SrEu2CuO5 (P4/mbm)
functional: ML-r2SCAN+rVV10
compression modulus: 137 GPa

Ta-Ni-Mg compound TaNi2Mg5 (I4/mmm, No. 139)
functional: ML-r2SCAN meta-GGA
compression modulus: 77 GPa

amorphous Zr0.4Ge0.33Ta0.27O2.135
functional: ML-r2SCAN+rVV10
remark: a learned potential made the glass
formation energy E_f: -2.8 eV/atom

Ba-Y-Ti-Bi compound Ba2Y3TiBi4 (P-1, No. 2)
functional: ML-r2SCAN meta-GGA
formation energy: -0.9 eV/atom

In3N (P6322), (10-11) surface
functional: ML-r2SCAN meta-GGA
electron work function: 4.0 eV

Rb3GeSe3 (C2/m, No. 12)
functional: ML-r2SCAN+rVV10
predicted E_gap: 2.2 eV

Mg3Ni2As12Pd4 (Cmcm, No. 63), neutral As vacancy, As-rich
functional: ML-r2SCAN+rVV10
defect formation energy: 1.0 eV

Na2CuSbS4 (I-4, No. 82), Na-on-Cu antisite defect, Δμ at the growth limit of lowest defect ΔHf
functional: ML-r2SCAN with HSE06 band edges
remark: further charges may be stable
formation energy for EF in the middle of the band gap: 0.5 eV